Q: What does ML-r2SCAN give for tetragonal ordered Hf₀.₅Zr₀.₅Cu (space group I4₁md, tetragonal)?
A: The first (lowest) plasmon energy is 14.9 eV.

Task: estimate the ML-r²SCAN+rVV10 result for ZnBi2 (space group C2/m).
Answer: bare intraband plasma frequency ħω_p 6.72 eV